Surrogate-model predictions for real and hypothetical materials (not calculations).

Task: estimate the ML-DD-r²SCANH with spin-orbit coupling result for NbSbO5 [Cc].
Answer: excess of the least direct gap over the band gap by DD-r2SCANH 0.088 eV